Estimates, from a fitted model

For each compound: ML-estimated a-axis lattice constant [Å]; ML-estimated volume per atom [Å³]
BaCuSb2 (space group #129) | 4.631, 28.4
CaIn2Si2 (space group P63/mmc) | 4.269, 24.2
FeTe0.8S0.2Cl2 (space group #204) | 9.92, 24.6
Pt0.94Fe0.06 (space group Fm-3m) | 5.386, 14.97
Fe4MnSbB2 (space group I4/mcm) | 5.824, 11.15
AgZn2BBr2O3 (space group #155) | 5.429, 20.0
Li1.8Cu0.6In0.8Ag0.8 (space group #216) | 7.59, 16.62
F2 (space group #194) | 4.390, 15.11